{"formula": "Bi in Rh at 850 K", "xc": "ML-r2SCAN", "intergranular segregation free energy [eV]": -0.91}
{"formula": "Tc impurity in Ta at T = 650 K", "xc": "ML-r2SCAN", "intergranular segregation free energy [eV]": -0.18}
{"formula": "Bi in Pt at 550 K", "xc": "ML-r2SCAN", "intergranular segregation free energy [eV]": -0.72}
{"formula": "H in Ir at 750 K", "xc": "ML-r2SCAN", "intergranular segregation free energy [eV]": -0.55}
{"formula": "Sr impurity in Ni at T = 700 K", "xc": "ML-r2SCAN", "intergranular segregation free energy [eV]": -2.18}
{"formula": "Te in Cu at 600 K", "xc": "ML-r2SCAN", "intergranular segregation free energy [eV]": -0.94}
{"formula": "Mg impurity in Mo at T = 600 K", "xc": "ML-r2SCAN", "intergranular segregation free energy [eV]": -0.52}
{"formula": "Li impurity in Ag at T = 450 K", "xc": "ML-r2SCAN", "intergranular segregation free energy [eV]": -0.09}